Machine-learning estimates, not calculations

[surrogate DFT-HSE06] hafnium(IV) oxide (HfO2) in No. 29, interstitial Ag (Ag_i) diffusion, polar orthorhombic, doubly positive: migration barrier = 1.71 eV
[estimated DFT-r2SCAN] zirconium(IV) oxide (ZrO2) in No. 14, interstitial Re (Re_i) diffusion, monoclinic, net charge +4: migration barrier = 2.58 eV
[surrogate DFT-HSE06] gallium monoarsenide (GaAs) in No. 216, interstitial S (S_i) diffusion, zinc-blende, doubly positive: migration barrier = 1.22 eV
[surrogate DFT-HSE06] La2O3 in P-3m1, As migration by the vacancy mechanism, hexagonal, on O's site, paired with a vacancy of O, charge +1: migration barrier = 1.93 eV